RbF (Fm-3m, No. 225) by ML-r2SCAN -> minimum lattice thermal conductivity 0.517 W m-1 K-1
Fm-3m TiN(100) on P-1 HfZrO4(101) [baddeleyite (-101)] by ML-r2SCAN+rVV10 with HSE06 band edges (remark: this method failed a lab check) -> barrier height ΦBp 4.35 eV